Output of a DFT surrogate for known or invented materials.

Within ML-r2SCAN+rVV10, the Y–S antisite pair in Y₆NiS₅ [C2/m, monoclinic] (charge: 0) is found to have an antisite pair formation energy (nearby sites) of 7.60 eV.
Within ML-r2SCAN+rVV10, the Rh–S antisite pair in AuRhS₂ [P2/c, monoclinic] (charge: 0) is found to have an antisite pair formation energy (nearby sites) of 4.06 eV.